Estimates, from a fitted model

# ML-estimated heat of formation [eV/atom]; ML-estimated volume per atom [Å³ per atom]
UO13 = -0.50 15.83
WUO5 = -2.86 13.95
Ac2CsICl6 = -2.63 32.7
Th3GeCl14 = -2.18 28.2
MnPu = -0.17 18.74
PuKCs2Cl6 = -2.38 35.5
U2BaH10O12 = -1.90 11.41
Li8UO8 = -2.46 10.40
ThSrN2 = -1.54 18.19
ThZr2S6 = -1.91 23.1
Np5B3 (P63/mcm) = -0.24 16.74
UCu2 (P63/mmc) = 0.01 16.76
V2U3N5 = -1.50 12.31
PuS2 = -1.86 20.7
TaThSnNiW4 = -0.16 17.92
Al2U = -0.31 19.94
Zn17Pu2 = -0.24 16.25
PuSe2 = -1.62 23.3
ThSi3 = -0.49 18.57
NpSF = -2.96 17.46
PuW2O6 = -2.58 12.52
U1.94Te0.06GeH4O10 = -2.21 12.73
U0.1Ti2.9O6 = -3.29 10.83
UK6Se6 = -1.43 33.7